Chapter 3 focuses on the scandium rhodium nitride Sc<sub>3</sub>RhN, with an ML-estimated modulus of compression of 160 gigapascals. Chapter 3 focuses on B<sub>0.8</sub>Ge<sub>0.2</sub>, with an ML-estimated modulus of compression of 156 gigapascals.